{"formula": "AgMgRhF6", "sg": "P-31c", "xc": "ML-r2SCAN meta-GGA", "mean electron mass [electron masses]": 10}